Learned estimates of DFT results for possibly hypothetical materials (not simulated directly):

formula; space group; case; theory; remark; result
Co3IrLa2(01-12); R-3m; -; ML-r²SCAN; -; γ_surf 1.1 J/m2
P63/mmc LaSeF(0001)/R-3m Ba3V2O8(0001) junction; -; -; ML-r²SCAN+rVV10 with HSE06 band edges; -; hole barrier from the film into the substrate 2.4 eV
bilayer CoSe2; -; -; ML-r²SCAN+rVV10; this method failed a lab check; separation work 0.69 J/m2
W2ZnLa5SrO13Cl5(0 1 2); P-1; -; ML-r²SCAN+rVV10; -; IP 6.6 eV
GaAs0.3125P0.6875/GaAs on InAs(110); -; -; ML-HSE06 + spin-orbit coupling; this method failed a lab check; electron barrier from the first layer into the second layer -0.2 eV
Y2Ru3TeSn4; P-4m2; -; ML-r²SCAN; -; ħω_p 3.1 eV
amorphous ZrO2/largely disordered HfPt interface, interfacial oxygen 7 nm⁻²; -; -; ML-r²SCAN; a learned potential made the glass; rigid work of separation 4.3 J/m2
BaSi2O2N2; Pbcn; -; ML-r²SCAN; -; static k value 13
Hg2IrRhS4; C2/c; -; ML-r²SCAN; -; static k value 17
Sm18Mn12O41; P-3; -; ML-r²SCAN+U; -; bulk modulus B 146 GPa
Ta15MnLaSr7O48; P1; neutral oxygen vacancy (V_O), O-rich chemical potentials; ML-r²SCAN; -; E_form 2.9 eV
ZnCdS (Zn fraction 0.625)/SiGe (Ge fraction 0.25), strained to GaAs (001); -; -; ML-HSE06 + spin-orbit coupling; this method failed a lab check; electron barrier from the first layer into the second layer -0.2 eV
Mg4GeRuO6; C2; -; ML-r²SCAN; -; conduction-band effective mass 1.8 m₀
glassy Se0.65As0.27Si0.05Ge0.03; -; -; ML-r²SCAN+D3; a learned potential made the glass; estimated energy gap excluding band tails 1.8 eV
LiBiTe2; R-3m; -; ML-HSE; -; optical dielectric constant 15
Pmn21 Cu2MgSiSe4(010)/R-3m Sr2NI(0001) junction; -; -; ML-r²SCAN+rVV10 with HSE06 band edges; -; hole barrier from the film into the substrate 0.6 eV
amorphous SiO2/crystalline NbN interface; -; -; ML-r²SCAN; "a learned potential made the glass; this method failed a lab check"; effective work function of the metal on the dielectric 3.5 eV
ordered AlSb0.75As0.25; P-43m; magnesium-for-aluminum substitution (Mg_Al); an ML model of the study of a defect (r²SCAN+rVV10, against HSE06's band edges); further charges may be stable; ΔEf of the defect at midgap under optimal growth conditions for its formation 0.4 eV
Pd2AgGa2; P4/mbm; Pd migration by the vacancy mechanism, path: the easiest; ML-r²SCAN on a learned potential's paths; -; diffusion barrier 1.3 eV
P63mc BeO(10-10) on R-3m KPrO2(10-14); -; -; ML-r²SCAN+rVV10 with HSE06 band edges; 4f levels left out; hole barrier from the film into the substrate -1.5 eV
Ho2ZrO4CN2; P-1; -; ML-r²SCAN; -; conduction-band effective mass 2.2 m₀
amorphous Ga0.9Ba0.1O1.05N0.26 deposited on GaN; -; -; ML-r²SCAN with hybrid band edges; "a learned potential made the glass; this method failed a lab check"; conduction-edge offset (insulator relative to the semiconductor) 0.4 eV
AlP0.6875Sb0.3125/MgS0.25Se0.75 on GaAs(001); -; -; ML-HSE06 + spin-orbit coupling; this method failed a lab check; electron barrier from the first layer into the second layer 0.3 eV
CaCd5O6; C2/m; -; ML-r²SCAN; -; conduction-band effective mass 0.19 m₀